Predictions of a model fitted to DFT for known or invented materials (not simulated directly)

Calculations on Ta2Ga5Cu26Ru2 (space group Pmma, #51) with ML-r²SCAN yield a ρλ product along the least favorable axis of 33 ×10⁻¹⁶ Ω m². Calculations on Sr6Li9Ta3Al4Ru9 (space group Pm, #6) with ML-r²SCAN yield a ρλ product along the least favorable axis of 93 ×10⁻¹⁶ Ω m². With ML-r²SCAN, we obtain for Sc2Rh3Sb2 (space group C2/m, #12) a ρλ product along the least favorable axis of 37 ×10⁻¹⁶ Ω m². With ML-r²SCAN, we obtain for Y8VPd2 (space group C2/m, #12) a ρλ product along the least favorable axis of 46 ×10⁻¹⁶ Ω m². Calculations on CaAg2Sb2 (space group Cmcm) with ML-r²SCAN yield a ρλ product along the least favorable axis of 40 ×10⁻¹⁶ Ω m². With ML-r²SCAN, we obtain for Cu3SnTe4 (space group I-42m, #121) a ρλ product along the least favorable axis of 30 ×10⁻¹⁶ Ω m². Calculations on LaAl5Co9Pd8 (space group P3, #143) with ML-r²SCAN yield a ρλ product along the least favorable axis of 30 ×10⁻¹⁶ Ω m². With ML-r²SCAN, we obtain for CrTaSe3 (space group P21/m, #11) a ρλ product along the least favorable axis of 225 ×10⁻¹⁶ Ω m². Calculations on TaRuAs (space group Pnma, #62) with ML-r²SCAN yield a ρλ product along the least favorable axis of 63 ×10⁻¹⁶ Ω m². With ML-r²SCAN, we obtain for CaAgCu2Si2 (space group Imma, #74) a ρλ product along the least favorable axis of 17 ×10⁻¹⁶ Ω m². Calculations on Zr4AgMg (space group P4/mmm) with ML-r²SCAN yield a ρλ product along the least favorable axis of 24 ×10⁻¹⁶ Ω m². With ML-r²SCAN, we obtain for WFeCo2 (space group R3m) a ρλ product along the least favorable axis of 17 ×10⁻¹⁶ Ω m². Calculations on LaPt2Sb2 (space group I4/mmm, #139) with ML-r²SCAN yield a ρλ product along the least favorable axis of 27 ×10⁻¹⁶ Ω m². With ML-r²SCAN, we obtain for YbNiIn2 (space group Cmcm, #63) a ρλ product along the least favorable axis of 17 ×10⁻¹⁶ Ω m². With ML-r²SCAN, we obtain for LaIr2AuSb (space group I-4m2, #119) a ρλ product along the least favorable axis of 21 ×10⁻¹⁶ Ω m². With ML-r²SCAN, we obtain for Zn7Cu2Ge7W8 (space group R-3m, #166) a ρλ product along the least favorable axis of 75 ×10⁻¹⁶ Ω m². With ML-r²SCAN, we obtain for Ti4AsSe2S (space group P2/m) a ρλ product along the least favorable axis of 33 ×10⁻¹⁶ Ω m². With ML-r²SCAN, we obtain for LiHfAl3Ga4Bi2 (space group P-4m2) a ρλ product along the least favorable axis of 61 ×10⁻¹⁶ Ω m². With ML-r²SCAN, we obtain for Sr8MgGaAu (space group P4/mmm, #123) a ρλ product along the least favorable axis of 35 ×10⁻¹⁶ Ω m². With ML-r²SCAN, we obtain for Mg6GaSb (space group I41/amd) a ρλ product along the least favorable axis of 16 ×10⁻¹⁶ Ω m². With ML-r²SCAN, we obtain for Al3V2In5Cu3P (space group Pbam, #55) a ρλ product along the least favorable axis of 67 ×10⁻¹⁶ Ω m². Calculations on Sc4Te4Se (space group C2/m, #12) with ML-r²SCAN yield a ρλ product along the least favorable axis of 42 ×10⁻¹⁶ Ω m². Calculations on NiTa2Co8Al (space group P3m1, #156) with ML-r²SCAN yield a ρλ product along the least favorable axis of 18 ×10⁻¹⁶ Ω m². Calculations on La3Rh2Al9 (space group Immm, #71) with ML-r²SCAN yield a ρλ product along the least favorable axis of 40 ×10⁻¹⁶ Ω m².